Calculated results with some random noise added

Crystal & Case & Method & Remark & Result \\
\hline
monoclinic HfO2 & Li at an interstitial site immediately neighbouring one Ba atom in place of a host Hf atom & approximate HSE06 & at or just beyond a band edge in HSE06 & -1/-3 charge-state transition energy above the VBM 5.54 eV \\
zircon, ZrSiO4 & complex of La substituting for Zr and Y substituting for Zr & approximate HSE06 & - & binding energy (attraction positive) for La_Zr(0) + Y_Zr(0) → La_Zr–Y_Zr(0) -0.03 eV \\